Surrogate-model predictions

litharge-type SnO, C substituting for Sn beside B in place of one Sn atom by ML-estimated HSE06 → stabilization energy of the pair in B_Sn(+1) + C_Sn(+2) → B_Sn–C_Sn(+3) 0.6 eV
monoclinic HfO2, complex of Ca replacing a Hf atom and interstitial K by estimated HSE06 → neutral-state association energy 4.6 eV
beta-Si3N4, Sr_Si-Cr_i pair by ML-estimated HSE06 → neutral-state association energy 4.88 eV
β-Ga2O3, substitutional P on the O sublattice paired with an extra, interstitial O atom by ML-estimated HSE06 → energy lowering upon pairing, P_O(+5) + O_i(0) → P_O–O_i(+5) 2.91 eV